Estimated by a model fitted to DFT

compound  method  remark  result
body-centered cubic W(110)/cubic Laves phase LuIr2(110) stack  ML-estimated r2SCAN+rVV10  -  work of separation per unit area 5.05 J m⁻²
hexagonal Ru7B3(11-20)/hexagonal MoTe2(0001) stack  ML-estimated r2SCAN+rVV10  this method failed a lab check: work of separation  work of separation per unit area 1.53 J m⁻²
cubic Sc3InN(100)/cubic SrF2(110) stack  ML-estimated r2SCAN+rVV10  this method failed a lab check: work of separation  work of separation per unit area 0.78 J m⁻²
tetragonal TiGa3(112)/orthorhombic GdScO3(110) stack  ML-estimated r2SCAN+rVV10  this method failed a lab check: work of separation  work of separation per unit area 1.64 J m⁻²
interface between Bi(0001) and Si-terminated W5Si3(110)  ML-estimated r2SCAN+rVV10  this method has passed no lab check, and failed one on pairs that react  interface separation energy 0.8 J m⁻²
triclinic HfZrO4(001) [baddeleyite (001)]/cubic ScN(100) stack  ML-estimated r2SCAN+rVV10  -  work of separation per unit area 1.7 J m⁻²
hexagonal La10Si8O3(10-10)/cubic Laves phase LuIr2(111) stack  ML-estimated r2SCAN+rVV10  -  work of separation per unit area 3.49 J m⁻²
interface between Nb(110) and C54-structured TiSi2(010)  ML-estimated r2SCAN+rVV10  this method has passed no lab check, and failed one on pairs that react  interface separation energy 3.93 J m⁻²
rhombohedral Ni3C(01-12)/orthorhombic Sr2Sn(001) stack  ML-estimated r2SCAN+rVV10  this method failed a lab check: work of separation  work of separation per unit area 2.34 J m⁻²
tetragonal BaS3(001)/rhombohedral BaSiF6(10-10) stack  ML-estimated r2SCAN+rVV10  -  work of separation per unit area 0.47 J m⁻²
tetragonal WSi2(001)/trigonal SrMg2As2(0001) stack  ML-estimated r2SCAN+rVV10  this method failed a lab check: work of separation  work of separation per unit area 1.3 J m⁻²
D03 Fe3Si(111)/cubic InP(111)B stack  ML-estimated r2SCAN+rVV10  this method failed a lab check: work of separation  work of separation per unit area 3.14 J m⁻²
interface between Pt3Sn(111) and zinc blende-structured SiC(110)  ML-estimated r2SCAN+rVV10  this method failed its lab check  interface separation energy 3.28 J m⁻²
cubic NiAl(110)/hexagonal WS2(0001) stack  ML-estimated r2SCAN+rVV10  this method failed a lab check: work of separation  work of separation per unit area 0.42 J m⁻²
trigonal MgBe2N2(0001)/rhombohedral YOF(0001) stack  ML-estimated r2SCAN+rVV10  -  work of separation per unit area 0.45 J m⁻²
cubic YMg(110)/hexagonal Pm(0001) stack  ML-estimated r2SCAN+rVV10  -  work of separation per unit area 1.86 J m⁻²